These calculated values have been blurred a little, so none is exact.

For the lowest energy found at a separation of 4.56 Å relative to the nearest-neighbor pair (charge state -1) for Li on Zn's site next to Mg on Zn's site in wurtzite ZnO (P63mc), the approximate DFT-r2SCAN value is about -0.36 eV.
Approximate DFT-r2SCAN predicts the lowest energy found at a separation of 4.34 Å relative to the nearest-neighbor pair (charge state +3) for F on O's site next to a vacancy of O in cubic Sc2O3 (Ia-3) to be -0.24 eV.
Within the approximate DFT-r2SCAN approximation, the lowest energy found at a separation of 5.45 Å relative to the nearest-neighbor pair (charge state 0) for a Ga–P defect pair (Ga(Si)–P(Si)) in diamond cubic silicon takes the value about 0.5 eV.
Estimated lowest energy found at a separation of 4.06 Å relative to the nearest-neighbor pair (charge state -2) for La on Zr's site next to N on O's site in ZrSiO4 (I41/amd) (approximate DFT-r2SCAN): -0.32 eV.
The approximate DFT-r2SCAN functional places the lowest energy found at a separation of 4.59 Å relative to the nearest-neighbor pair (charge state -4) for a C–Sr defect pair (C(O)–Sr(Hf)) in ferroelectric orthorhombic hafnia at -1.1 eV.
Approximate DFT-r2SCAN predicts the lowest energy found at a separation of 4.56 Å relative to the nearest-neighbor pair (charge state -2) for Al on Zr's site next to Al on Zr's site in monoclinic ZrO2 (P21/c) to be 0.11 eV.
Approximate DFT-r2SCAN lowest energy found at a separation of 4.97 Å relative to the nearest-neighbor pair (charge state +3) for a Hf–vacancy defect pair (Hf(Y)–V(O)) in C-type yttria: -0.15 eV.
Entry for a Cl–Ga defect pair (Cl(O)–Ga(Al)) in α-aluminum oxide: approximate DFT-r2SCAN lowest energy found at a separation of 4.16 Å relative to the nearest-neighbor pair (charge state +1) = about 0.3 eV.
Property: lowest energy found at a separation of 5.45 Å relative to the nearest-neighbor pair (charge state +1); system: a Sb–Sn defect pair (Sb(Si)–Sn(Si)) in diamond cubic silicon; approximate DFT-r2SCAN value: about -0.05 eV.
Property: lowest energy found at a separation of 4.52 Å relative to the nearest-neighbor pair (charge state -3); system: a C–La defect pair (C(O)–La(Zr)) in monoclinic zirconium dioxide (P21/c, No. 14); approximate DFT-r2SCAN value: about -0.15 eV.
System: a N–Si defect pair (N(C)–Si(C)) in cubic diamond (carbon); functional: approximate DFT-r2SCAN; lowest energy found at a separation of 2.52 Å relative to the nearest-neighbor pair (charge state +1): about 1.24 eV.
Approximate DFT-r2SCAN lowest energy found at a separation of 4.7 Å relative to the nearest-neighbor pair (charge state -3) for a N–vacancy defect pair (N(O)–V(Mg)) in rock-salt magnesia (remark: N_O–v_Mg can rearrange into a lower defect): about -0.93 eV.
The table lists the approximate DFT-r2SCAN lowest energy found at a separation of 4.91 Å relative to the nearest-neighbor pair (charge state +1) for F on O's site next to Ti on Zr's site in monoclinic ZrO2 (P21/c) as about 0.11 eV.
Based on approximate DFT-r2SCAN, the lowest energy found at a separation of 3.63 Å relative to the nearest-neighbor pair (charge state 0) for a N–P defect pair (N(O)–P(Ge)) in α-quartz germania is estimated at 0.7 eV.
Note on a F–Ge defect pair (F(O)–Ge(Zr)) in baddeleyite (zirconium dioxide): lowest energy found at a separation of 4.91 Å relative to the nearest-neighbor pair (charge state +1) with approximate DFT-r2SCAN is about 0.2 eV.
